Estimates, from a fitted model

# ML-estimated heat conductivity [W/(m K)]; ML-estimated Debye temperature θ_D [K]; ML-estimated Young's modulus [GPa]
NiTmAs is 5.4 319 150
BeLa3P5 is 2.0 351 110
Li4As2Se7 is 1.2 200 29
SbBr5 is 0.79 107 12
melilite-type Be2Tm2GeO7 is 4.3 543 220
K0.85Cs0.15I (No. 225) is 1.4 121 14
AlO6Sm3 is 2.8 428 170
Zr0.88Y0.12O1.926 is 2.5 550 210
Tb6Sb2Os is 2.5 212 90
CrLi18O12 is 5.0 708 110
AlP0.4N0.6 is 26 705 210
Ir4Ni3CaO12 (No. 204) is 5.1 416 200
Ag10Cr3Rb3CsS16 is 0.41 175 29
Ge0.79Mg2Si0.21 is 3.9 495 110
VHgNaO4 is 1.6 279 65
ONi0.7C0.3 is 6.6 510 160